Neural-network predictions for materials that may not exist (not simulated directly)

Task: estimate the ML-r²SCAN result for Ba2Ca4Ti3Al2O15 (space group C2/c).
Answer: lattice contribution to the thermal conductivity at 300 K (directional average, single isotope per element, r2SCAN + BTE) 2.82 W m-1 K-1